Estimates only: a machine-learned model predicted what each named method would give, and no value below is a calculation or measurement. Some random noise has been added.

Based on ML-HSE06, the association energy (positive = bound) for neutral pair from neutral constituents for interstitial oxygen adjacent to hafnium incorporated on the germanium sublattice in zinc-blende SiGe (No. 216, chemically ordered alloy) is estimated at 1.93 eV.
The table lists the ML-HSE06 pair binding energy (neutral defects, positive = bound) for substitutional Ca adjacent to substitutional Zn in α-Ge as about 1.8 eV.
The short answer is that the ML-r2SCAN film-substrate work of separation (including relaxation, with the impurity remaining on the surface where it is more stable) for a layer of W(110) on a substrate of NaF(001) with fluorine at a dose of 9.6e14 cm^-2 sandwiched between them (remark: not checked against measurements) is 0.2 J/m².
With exchange and correlation described by ML-r2SCAN, the relaxed separation work (lower of the values for leaving the impurity on the film or on the substrate) for Co(0001)/Al-ended LiAlO2(101) with 6.0 atoms of chlorine per square nanometre between film and substrate (remark: not checked against measurements) is about 0.2 J/m².
The predicted dopant segregation energy (best interface site relative to the semiconductor interior, negative if the interface is preferred) for the Se_Ge substitutional defect at the interface of Ge(110) with an overlayer of Ni3Ge (remark: an idealized interface), using ML-r2SCAN, is -1.97 eV.
The entry for beryllium substituting for Si at the interface of Si(001) with an overlayer of Rh2Sb (remark: an idealized interface) records the ML-r2SCAN segregation energy per atom (most stable interface position minus a position inside the semiconductor) as -1.6 eV.
The ML-HSE06 binding energy (neutral pair from neutral constituents, isolated defects minus complex) for Be on Mg's site next to interstitial Ag in MgO (Fm-3m) is 3.70 eV.
ML-HSE06 complex binding energy (isolated defects minus complex) for neutral pair from neutral constituents for a pair made of an arsenic substitutional on germanium and a lithium substitutional on silicon in zincblende SiGe (No. 216, ordered alloy structure): 2.5 eV.
Question: For a carbon-on-phosphorus substitution complexed with lithium in an interstitial position (C_P–Li_i) in ZB InP, what is the complex binding energy for neutral pair from neutral constituents (energy cost of separating the pair) in ML-HSE06? Answer: 1.21 eV.
